Estimated by a model fitted to DFT

monoclinic HfO2, nearest-neighbor pair of an Y atom occupying a Hf site and substitutional B on the Hf sublattice by estimated HSE06 (remark: shallow levels aren't counted) => thermodynamic -2/-3 level above the valence band 5.57 eV
C (Fd-3m), complex of rhenium substituting for carbon and silicon at a carbon site by ML-predicted HSE06 (remark: shallow levels aren't counted) => transition level above valence band (+1/0) 3.93 eV
InGaZnO4 (P2/m), lanthanum in place of one indium atom beside substitutional beryllium on the zinc sublattice, an ordered alloy by ML-predicted HSE06 (remark: shallow levels aren't counted) => energy of the +1/0 transition above the valence band top 0.42 eV
alpha-Al2O3 (R-3c), Fe on the Al sublattice next to one Cl atom in place of a host O atom by ML-HSE06 (remark: shallow levels aren't counted) => energy of the +1/0 transition above the valence band top 3.59 eV
β-Ga2O3 (C2/m), one C atom in an interstitial position adjacent to Ba at a site normally held by Ga by ML-predicted HSE06 (remark: shallow levels aren't counted) => location of ε(0/-1) above the valence band edge 3.66 eV
bixbyite In2O3 (Ia-3), Fe at an In site next to Mg in place of one In atom by estimated HSE06 (remark: shallow levels aren't counted) => transition level above valence band (0/-1) 1.18 eV
Hf0.5Zr0.5O2 in hafnia's polar orthorhombic form, with Hf and Zr in alternate (001) planes, Al occupying one Hf site and a vacancy on the O sublattice side by side by ML-HSE06 (remark: shallow levels aren't counted) => +2/+1 thermodynamic level (from VBM) 0.68 eV
α-quartz GeO2 (P3121), nearest-neighbor pair of Zn in place of one Ge atom and Ba substituting for Ge by estimated HSE06 (remark: shallow levels aren't counted) => +1/0 thermodynamic level (from VBM) 1.14 eV
sinoite (Si2N2O), Mn_i defect and one Ca atom in place of a host Si atom side by side by ML-HSE06 (remark: shallow levels aren't counted) => (+2/+1) level measured from the valence band maximum 0.94 eV
wurtzite GaN, first-neighbour pair formed by an extra Co atom between lattice sites and In substituting for Ga by ML-estimated HSE06 (remark: shallow levels aren't counted) => transition level above valence band (+3/+2) 0.09 eV
α-quartz SiO2, V_Si defect and the N-on-O substitution side by side by estimated HSE06 (remark: shallow levels aren't counted) => +1/0 thermodynamic level (from VBM) 2.85 eV
wurtzite AlN, As occupying one N site as a nearest neighbour of Fe substituting for Al by ML-predicted HSE06 (remark: shallow levels aren't counted) => transition level above valence band (+1/0) 1.86 eV
silicon, Ga replacing a Si atom paired with a Be interstitial by ML-HSE06 (remark: shallow levels aren't counted) => location of ε(+1/-1) above the valence band edge 1.08 eV
monoclinic ZrO2, single Hf atom replacing Zr immediately neighbouring Li substituting for Zr by ML-HSE06 (remark: shallow levels aren't counted) => location of ε(+1/0) above the valence band edge 0.72 eV
2H-WSe2, complex of Si in place of one W atom and a H atom at an interstitial site by surrogate HSE06 (remark: shallow levels aren't counted) => transition level above valence band (0/-1) 0.13 eV
zinc-blende ZnSe, substitutional Sn on the Zn sublattice paired with a missing Zn atom by estimated HSE06 (remark: shallow levels aren't counted) => thermodynamic 0/-2 level above the valence band 2.26 eV
bulk 2H-MoS2, nearest-neighbor pair of a Sr atom occupying a Mo site and a Ga atom occupying a Mo site by ML-HSE06 (remark: shallow levels aren't counted) => -2/-3 thermodynamic level (from VBM) 0.93 eV
2H-WS2, F on the S site paired with interstitial Cu by ML-HSE06 (remark: shallow levels aren't counted) => ε(+1/0) − E_V 0.44 eV
4H-SiC, C in place of one Si atom paired with a Ga atom occupying a C site by ML-predicted HSE06 (remark: shallow levels aren't counted) => thermodynamic +1/0 level above the valence band 0.7 eV
beta-Si3N4, nearest-neighbour configuration of Hf at a site normally held by Si and the Si vacancy by estimated HSE06 (remark: shallow levels aren't counted) => ε(-1/-2) above the valence band maximum 1.83 eV
bulk hexagonal BN, In on B's site next to K on B's site by estimated HSE06 (remark: shallow levels aren't counted) => energy of the 0/-1 transition above the valence band top 2.58 eV
rutile TiO2, Zr at a site normally held by Ti with the Cu_i defect as its nearest neighbour by ML-estimated HSE06 (remark: shallow levels aren't counted) => thermodynamic charge transition level (+2/+1) from the valence band 1.7 eV
fluorite CaF2, extra O atom between lattice sites with an interstitial Co atom as its nearest neighbour by estimated HSE06 (remark: shallow levels aren't counted) => ε(-1/-2) − E_V 8.09 eV
zinc-blende GaAs (F-43m), Na atom occupying a Ga site beside In replacing a Ga atom by surrogate HSE06 (remark: shallow levels aren't counted) => thermodynamic 0/-1 level above the valence band 0.15 eV
wurtzite ZnO, complex of a Sc_Zn substitution and Sn on the Zn site by ML-estimated HSE06 (remark: shallow levels aren't counted) => +3/+2 ionization level above the VBM 1.92 eV